Estimated by a model fitted to DFT

According to ML-r2SCAN+rVV10, P213 RhSi(110) on P42/mnm MnF2(100) (remark: this method failed a lab check: work of separation) has a work of separation W_sep of 0.78 J m-2.
According to ML-r2SCAN+rVV10, W5Si3(100) on an In(110) substrate has a work of separation W_sep of 2.25 J m-2.
According to ML-r2SCAN+rVV10, R-3m Bi(0001) on P6/mmm CoSn(0001) has a work of separation W_sep of 1.4 J m-2.
At the ML-r2SCAN+rVV10 level, PrMg(100) on a NbB2(0001) substrate shows a work of separation W_sep of 3.77 J m-2.
At the ML-r2SCAN+rVV10 level, FeAl3Si2(110) on a Ni3P(101) substrate shows a work of separation W_sep of 3.53 J m-2.
According to ML-r2SCAN+rVV10, I4/mmm Sr4P2O(001) on Fd-3m C(110) has a work of separation W_sep of 1.06 J m-2.
At the ML-r2SCAN+rVV10 level, NiS(11-20) on a NaScO2(0001) substrate (remark: this method failed a lab check: work of separation) shows a work of separation W_sep of 0.78 J m-2.
At the ML-r2SCAN+rVV10 level, YIr2(110) on a rhombohedral GeTe(11-20) substrate (remark: this method failed a lab check: work of separation) shows a work of separation W_sep of 2.74 J m-2.
At the ML-r2SCAN+rVV10 level, Cmcm Pd3S(001) on R3c Ag3AsSe3(11-20) (remark: this method failed a lab check: work of separation) shows a work of separation W_sep of 1.74 J m-2.
According to ML-r2SCAN+rVV10, Pm-3m BaNbO3(111) on I4/mmm HfH2(101) has a work of separation W_sep of 1.94 J m-2.
At the ML-r2SCAN+rVV10 level, LaYO3(001) on a HfS3(001) substrate shows a work of separation W_sep of 0.65 J m-2.
According to ML-r2SCAN+rVV10, Pnma ZrGe(001) on I4/m Hf5Te4(110) has a work of separation W_sep of 1.42 J m-2.
At the ML-r2SCAN+rVV10 level, Bi(0001) on WB(112) (remark: this method has passed no lab check, and failed one on pairs that react) shows a work of separation W_sep of 1.02 J m-2.
According to ML-r2SCAN+rVV10, SrHg(100) on a Co2AlSi2(0001) substrate has a work of separation W_sep of 2.26 J m-2.
According to ML-r2SCAN+rVV10, Nb6C5(110) on a Sb2TeSe2(0001) substrate (remark: this method failed a lab check: work of separation) has a work of separation W_sep of 1.69 J m-2.
At the ML-r2SCAN+rVV10 level, Fm-3m NdSe(100) on Fm-3m SrO(100) (remark: this method failed a lab check: work of separation) shows a work of separation W_sep of 0.62 J m-2.